Estimates for ideal, clean interfaces

{"formula": "P21/m V2O5(001) on R-3m Sb2Te2Se(0001)", "xc": "estimated r2SCAN+rVV10", "ideal work of separation (W_sep) [J m-2]": 0.3}
{"formula": "Fd-3m Mg2GeO4(111) on I41/amd BaCu2O2(100)", "xc": "estimated r2SCAN+rVV10", "ideal work of separation (W_sep) [J m-2]": 2}
{"formula": "P21/c TaON(100) on Fm-3m NaF(100)", "xc": "estimated r2SCAN+rVV10", "ideal work of separation (W_sep) [J m-2]": 0.3}
{"formula": "tetragonal BiOI(001) on tetragonal BaZrN2(001)", "xc": "estimated r2SCAN+rVV10", "ideal work of separation (W_sep) [J m-2]": 0.6}
{"formula": "cubic CaTe(100) on cubic perovskite RbCaF3(100)", "xc": "estimated r2SCAN+rVV10", "ideal work of separation (W_sep) [J m-2]": 0.8}
{"formula": "Cmcm Y3Ge4(001) on P-6m2 MoP(10-11)", "xc": "estimated r2SCAN+rVV10", "ideal work of separation (W_sep) [J m-2]": 2.5}
{"formula": "orthorhombic CrB(010) on trigonal HfTe2(0001)", "xc": "estimated r2SCAN+rVV10", "ideal work of separation (W_sep) [J m-2]": 1.5}
{"formula": "hexagonal TiB2(10-12) on rutile-type RuO2(101)", "xc": "estimated r2SCAN+rVV10", "ideal work of separation (W_sep) [J m-2]": 4.6}
{"formula": "Na(110) on N-ended Ti3AlN(111) (antiperovskite structure)", "xc": "estimated r2SCAN+rVV10", "remark": "this method has passed no lab check, and failed one on pairs that react", "separation work [J m-2]": 1.2}
{"formula": "P4/mmm NbRu(101) on F-43m GaN(100)", "xc": "estimated r2SCAN+rVV10", "remark": "this method failed a lab check: work of separation", "ideal work of separation (W_sep) [J m-2]": 5}
{"formula": "tetragonal InBi(001) on body-centered cubic V(110)", "xc": "estimated r2SCAN+rVV10", "ideal work of separation (W_sep) [J m-2]": 2}
{"formula": "orthorhombic Pd2B(010) on high-temperature BaSiO3(001)", "xc": "estimated r2SCAN+rVV10", "remark": "this method failed a lab check: work of separation", "ideal work of separation (W_sep) [J m-2]": 0.8}
{"formula": "orthorhombic Cu3Sn(001) on tetragonal CuAu(110)", "xc": "estimated r2SCAN+rVV10", "ideal work of separation (W_sep) [J m-2]": 2.2}
{"formula": "cubic YB12(100) on B32 LiGa(111)", "xc": "estimated r2SCAN+rVV10", "ideal work of separation (W_sep) [J m-2]": 2}
{"formula": "GaSe(0001) (P63/mmc) on rhombohedral RbLaS2(0001)", "xc": "estimated r2SCAN+rVV10", "ideal work of separation (W_sep) [J m-2]": 0.1}
{"formula": "body-centered cubic Li(110) on hexagonal TaS2(0001)", "xc": "estimated r2SCAN+rVV10", "ideal work of separation (W_sep) [J m-2]": 2.6}